ML-DFT-r2SCAN gives Ca3AuIn3Si2 (P-62m) a shear sound velocity of 2.76 km/s. ML-DFT-r2SCAN gives Zr6NbMo3 (Cmcm) a shear sound velocity of 2.02 km/s. ML-DFT-r2SCAN predicts that Mo3P (trimolybdenum phosphide) (I-4) has a shear sound velocity of 3.28 km/s. ML-DFT-r2SCAN gives Fe2AlSi2 (P-3m1) a shear sound velocity of 4.30 km/s.